Compound & Space group & Theory & Result \\
\hline
MoNb3O8 & Cc & ML-r²SCAN+U and HSE06 & optical permittivity ε_opt 7.83 \\
(102) Cu3NiS4 surface & I-42m & ML-r2SCAN & surface formation energy 0.59 J m-2 \\